ML-r²SCAN+rVV10 gives GaN(110) [F4̄3m]/AgInO₂(112̄0) [R3̄m] (remark: this method failed a lab check) a work of separation of 1.7 J/m2. ML-r²SCAN+rVV10 gives AlP(100) [F4̄3m]/NdNbO₄(221̄) [C2/c] (remark: this method failed a lab check) a work of separation of 1.7 J/m2. ML-r²SCAN+rVV10 gives Fm-3m CaF2(111) on R-3m SnSb2Te4(0001) (remark: this method failed a lab check) a work of separation of 0.2 J/m2. ML-r²SCAN+rVV10 gives Ta(110) [Im3̄m]/K₃AuO(100) [Pm3̄m], lattice match 2 (remark: this method failed a lab check) a work of separation of 1.7 J/m2.